ML-r2SCAN and r2SCAN+rVV10 predicts that ThBi2HS3I3 (space group P3m1) has an optical dielectric constant of 6.92.

ML-r²SCAN predicts that sodalite-type Sr₄Al₆O₁₂Se has an optical dielectric constant of 2.79.

ML-r2SCAN and r2SCAN+rVV10 gives SbPo₆Br₃ (space group R3̄c, No. 167) an optical dielectric constant of 13.5.

ML-r²SCAN predicts that ordered Cd₀.₈Zn₀.₂S (space group R3̄m, No. 166) has an ε_elec from r2SCAN of 7.82.

ML-r2SCAN+U and HSE06 predicts that Zn₄O₇F₅ (space group P1, No. 1) has an optical dielectric constant of 2.71.

ML-r²SCAN predicts that BiMg₂AsO₆ (space group P1̄, No. 2) has an optical dielectric constant of 3.87.

ML-HSE predicts that sodium uranium tin telluride (Na₂USnTe₄) (space group P2/m, No. 10) has an optical dielectric constant of 8.6.

ML-r²SCAN gives YScAlBiSe₆ (space group C2/c, No. 15) an optical dielectric constant of 7.56.

ML-r2SCAN and r2SCAN+rVV10 gives tantalum palladium selenide (Ta₂Pd₃Se₈) (space group Pbam, No. 55) an optical dielectric constant of 12.5.

ML-r²SCAN gives magnesium zinc phosphide (MgZn₂P₂) (space group P4₂/nmc, No. 137) an ε_elec from r2SCAN of 10.4.

ML-HSE gives K₃Na₉P₄F₃₂ (space group P6₃mc, No. 186) an optical dielectric constant of 1.86.

ML-HSE predicts that cerium hafnium oxide (CeHf₇O₁₆) (space group P2, No. 3) has an optical dielectric constant of 4.39.

ML-HSE06, on the structure from r2SCAN gives Gd₃Dy₃Ta₂S₇O₇ (space group P4mm, No. 99) an optical dielectric constant of 5.92.

ML-r2SCANh predicts that RaMg2Sn2P12 (space group Cmc21) has an optical dielectric constant of 9.1.

ML-HSE gives potassium disulfate (space group C2/c, No. 15) an optical dielectric constant of 2.17.

ML-r²SCAN gives magnesium mercury selenide (MgHg₂Se₃) (space group Imm2, No. 44) an optical dielectric constant of 8.2.

ML-r2SCAN+rVV10 and HSE06 gives strontium bismuth oxide (SrBi₅O₉) (space group P1, No. 1) an optical dielectric constant of 5.50.

ML-HSE predicts that thallium gallium bromide (Tl₅GaBr₆) (space group C2/m, No. 12) has an optical dielectric constant of 4.86.

ML-HSE predicts that manganese hexafluorozirconate (space group C2/m, No. 12) has an optical dielectric constant of 2.07.

ML-HSE predicts that BVO₄ (space group P1̄, No. 2) has an optical dielectric constant of 3.41.

ML-r2SCAN+U and HSE06 predicts that Mg₂FeO₂(BO₃) (space group Pbam, No. 55) has an optical dielectric constant of 3.50.

ML-r2SCAN and PBEsol+U predicts that ordered MgTe₀.₂Se₀.₈ (space group I4/mmm, No. 139) has an optical dielectric constant of 6.57.

ML-HSE gives Cu₆Mg₃As₄S₁₂ (space group R3, No. 146) an optical dielectric constant of 6.87.

ML-r²SCAN gives Sr₂HfNiSn₂O₉ (space group Pma2, No. 28) an optical dielectric constant of 4.11.

ML-r²SCAN gives cesium scandium selenide (CsScSe₂) (space group P2₁2₁2₁, No. 19) an optical dielectric constant of 4.52.

ML-HSE predicts that scandium hafnium niobium oxide (ScHfNbO₆) (space group P4₂nm, No. 102) has an optical dielectric constant of 4.57.

ML-PBE0 predicts that calcium tellurite (space group P2₁, No. 4) has an optical dielectric constant of 3.05.

ML-HSE gives CaAu₂(CrO₄)₄ (space group C2/m, No. 12) an optical dielectric constant of 3.82.

ML-HSE predicts that NiGaCrO4 (space group Imma) has an optical dielectric constant of 4.27.

ML-r²SCAN gives strontium thorium zirconium oxide (Sr₂ThZrO₆) (space group P2₁/c, No. 14) an optical dielectric constant of 4.09.

ML-r²SCAN predicts that TCP (space group P2₁/c, No. 14) has an ε_elec from r2SCAN of 2.71.

ML-r2SCAN+U and HSE06 gives lithium magnesium manganese oxide (Li₁₀MgMn₁₁O₂₈) (space group Pccn, No. 56) an optical dielectric constant of 4.97.